Surrogate-model predictions

crystal  space group  system  functional  result
ordered Hf₀.₅Zr₀.₅O₂  Pc  V_Zr-Mnᵢ complex, ordered alloy  surrogate DFT-HSE06  pair binding energy (Fermi energy at the conduction band edge, isolated defects minus complex) 0.24 eV
alpha-quartz SiO2  P3221  Al on Si's site next to Ca on Si's site  surrogate DFT-HSE06  pair binding energy (neutral defects, isolated defects minus complex) 1.92 eV
monoclinic ZrO₂  -  C_O-Zn_Zr complex  ML-estimated DFT-HSE06  pair binding energy ((C_O-Zn_Zr)⁴⁺ from C_O⁶⁺ + Zn_Zr²⁻, isolated defects minus complex) 3.83 eV
CuAu-type In₀.₅Ga₀.₅As  -  C_As-C_As complex, ordered alloy  ML-estimated DFT-HSE06  pair binding energy ((C_As-C_As)²⁻ from C_As⁻ + C_As⁻, isolated defects minus complex) -0.48 eV
3C-GaP  -  Ag_Ga-Hᵢ complex  ML-DFT-HSE06  pair binding energy (neutral defects, isolated defects minus complex) 2.44 eV
bixbyite In₂O₃  -  Nb_In-Si_In complex  estimated DFT-HSE06  pair binding energy ((Nb_In-Si_In)³⁺ from Nb_In²⁺ + Si_In⁺, isolated defects minus complex) -0.08 eV
ZnGaInO₄  P2/m  Ge_Ga-Mg_Ga complex, ordered alloy  ML-predicted DFT-HSE06  pair binding energy (Fermi energy at the valence band edge, isolated defects minus complex) 0.05 eV
4H-SiC  P6₃mc  Cl_Si-Hᵢ complex  estimated DFT-HSE06  pair binding energy (neutral defects, isolated defects minus complex) 2.78 eV
2H-WS₂  P6₃/mmc  F_S-Se_S complex  ML-predicted DFT-HSE06  pair binding energy (Fermi energy at the conduction band edge, isolated defects minus complex) 0.17 eV
monoclinic Ga₂O₃  -  Zr_Ga-Coᵢ complex  ML-predicted DFT-HSE06  pair binding energy ((Zr_Ga-Coᵢ)³⁺ from Zr_Ga⁺ + Coᵢ²⁺, isolated defects minus complex) -0.91 eV
zinc-blende ZnS  F4̄3m  S-site vacancy paired with interstitial vanadium  surrogate DFT-HSE06  pair binding energy ((V_S-vanadiumᵢ)²⁺ from V_S⁰ + vanadiumᵢ²⁺, isolated defects minus complex) 0.97 eV
zinc-blende GaAs  -  Sn_Ga-Nᵢ complex  ML-estimated DFT-HSE06  pair binding energy (neutral defects, isolated defects minus complex) 1.19 eV